Machine-learning estimates, not calculations

surrogate r²SCAN+rVV10 predicts that I41md NbAs(103) on Cmcm Pd3S(111) has an ideal work of separation of 2.5 J m-2. surrogate r²SCAN+rVV10 gives P63/m Ti3Se4(10-10) on Cmcm CrB(010) an ideal work of separation of 2.39 J m-2. surrogate r²SCAN+rVV10 predicts that a TmTl(111)/Zn(0001) junction has an ideal work of separation of 1.82 J m-2. surrogate r²SCAN+rVV10 predicts that P41212 TeO2(110) on R-3m Bi2Te3(0001) has an ideal work of separation of 0.19 J m-2.